GaAlBN3 (P1, triclinic), absolute temperature 300 K
functional: ML-r2SCAN meta-GGA
median speed (heat carriers): 5.31 km/s

KGd2AlPdO6 (C2/c, monoclinic), absolute temperature 300 K
functional: ML-r2SCAN meta-GGA
median speed (heat carriers): 2.73 km/s

anticotunnite Cs2S, absolute temperature 300 K
functional: ML-r2SCAN+rVV10
median speed (heat carriers): 1.203 km/s

NaTbP2Se6 (P-1), at 300 K
functional: ML-r2SCAN meta-GGA
median speed (heat carriers): 1.62 km/s

Ba3Sc2MoO9 (P-3m1, trigonal), absolute temperature 300 K
functional: ML-r2SCAN meta-GGA
median speed (heat carriers): 3.09 km/s

AsGeO3 (P-31m, trigonal), absolute temperature 300 K
functional: ML-r2SCAN+rVV10
median speed (heat carriers): 2.95 km/s

SrCu4TiO(PO4)4 (P4212, tetragonal), absolute temperature 300 K
functional: ML-r2SCAN meta-GGA
median speed (heat carriers): 2.66 km/s

GaTaO4 (I-4m2, tetragonal), absolute temperature 300 K
functional: ML-r2SCAN meta-GGA
median speed (heat carriers): 2.96 km/s

Cs2MnF6 (P63mc, hexagonal), absolute temperature 300 K
functional: ML-r2SCAN+U
median speed (heat carriers): 1.46 km/s

Ga3CrO6 (Pc, monoclinic), absolute temperature 300 K
functional: ML-r2SCAN+U
median speed (heat carriers): 4.08 km/s

SrIn2Se2O2 (C2, monoclinic), absolute temperature 300 K
functional: ML-r2SCAN+rVV10
median speed (heat carriers): 1.81 km/s

BiHo3S6 (P21/m, monoclinic), absolute temperature 300 K
functional: ML-r2SCAN meta-GGA
median speed (heat carriers): 1.78 km/s